Learned estimates of DFT results (not simulated directly)

ML-r²SCAN shifted to the HSE06 gap run on Tb2TiO5 [Pnma] finished: RI at 589 nm = 2.02
ML-r2SCAN run on Ca₂PdAu₃Zn₄ [P3̄m1] (remark: probably metallic, and in good metals electrons carry most of the heat) finished: κL,min = 0.460 W/mK
ML-r2SCAN run on PbTi₃N₂ [P6₃/mmc] finished: resistivity–mean free path product along the best axis = 11.2 ×10⁻¹⁶ Ω m²
ML-r2SCAN run on Pt4Sb2PS [P2/m] finished: ε2^inter(0.75 eV) = 49.1
ML-r2SCAN run on scandium phosphide [F4̄3m] finished: maximum longitudinal piezoelectric strain constant = 4.0 pC/N
ML-r2SCAN run on ZnNiSi3 [Cmmm] finished: elastic constant C13 = 69 GPa
ML-r²SCAN+U run on Mg₆Ti₁₁Ga₂O₂₆ [P3̄m1] finished: in-plane electron effective mass m*ab = 3.7 mₑ
ML-r²SCAN shifted to the HSE06 gap run on Na₃VO₃Te [R3c] finished: n(E ⊥ c) at 589 nm = 2.13